# Learned estimates of DFT results for known or invented materials (not calculations)

ML-r2SCAN run on Pr3Mn3NbW2 in P4/mmm finished: Poisson ratio = 0.29
ML-r2SCAN run on MgIn3 in P63/mmc finished: Poisson ratio = 0.42
ML-r2SCAN run on TbAm2Au6 in P1 finished: Poisson ratio = 0.37
ML-r2SCAN run on Ti6RhCo in Cmmm finished: Poisson ratio = 0.30
ML-r2SCAN run on Ba3Zn6AsP2Pt3 in Cmmm finished: Poisson ratio = 0.33
ML-r²SCAN+rVV10 run on Ge11H9ZrN2S7 in P-1 finished: Poisson ratio = 0.26
ML-r2SCAN run on WGeP2 in P63/mmc finished: Poisson ratio = 0.21
ML-r2SCAN run on YHf2Pt3 in P4/mmm finished: Poisson ratio = 0.38
ML-r2SCAN run on Mg5ZnGa6 in Immm finished: Poisson ratio = 0.31
ML-r2SCAN run on Ce2In2Fe2Ni11 in P3m1 finished: Poisson ratio = 0.33
ML-r2SCAN run on TaWMo6 in P4/mmm finished: Poisson ratio = 0.30
ML-r2SCAN run on SrNbO4 in P-1 finished: Poisson ratio = 0.32
ML-r2SCAN run on Ir2Ga2Si in Pbcn finished: Poisson ratio = 0.31
ML-r2SCAN run on WMnAs2 in P63/mmc finished: Poisson ratio = 0.23
ML-r2SCAN run on AgPtHoO4 in Imma finished: Poisson ratio = 0.38
ML-r2SCAN run on Pd3Ga in Cmcm finished: Poisson ratio = 0.37
ML-r²SCAN+rVV10 run on MgBaCd2S4 in C2221 finished: Poisson ratio = 0.32
ML-r2SCAN run on Hf3FeAl2 in Cmmm finished: Poisson ratio = 0.32
ML-r2SCAN run on Er5Al2 in Pbcm finished: Poisson ratio = 0.26
ML-r2SCAN run on Sc3Y2N4 in R-3m finished: Poisson ratio = 0.27
ML-r2SCAN run on Sc2BN2 in R-3m finished: Poisson ratio = 0.21
ML-r2SCAN run on ZrSc3Sb2 in I4mm finished: Poisson ratio = 0.28
ML-r2SCAN run on Mg10Al3Ni2B in I4/mmm finished: Poisson ratio = 0.25
ML-r2SCAN run on V2CrGe6 in C222 finished: Poisson ratio = 0.16
ML-r2SCAN run on Y3Tl5 in Cmcm finished: Poisson ratio = 0.33
ML-r2SCAN run on Zr5C2Sb in I4/mcm finished: Poisson ratio = 0.25
ML-r²SCAN+rVV10 run on B11H14Cl2O in P21 finished: Poisson ratio = 0.29
ML-r2SCAN run on Sb4Fe2InGe4 in P4/mmm finished: Poisson ratio = 0.24
ML-r2SCAN run on Re2Ru3Os2Ir5 in Pm finished: Poisson ratio = 0.24
ML-r2SCAN run on LaZn6Sn2 in P4/mmm finished: Poisson ratio = 0.37
ML-r2SCAN run on Ta3Al10In2Ni5 in I4mm finished: Poisson ratio = 0.25
ML-r2SCAN run on Fe2Ni3Pt9 in R-3 finished: Poisson ratio = 0.34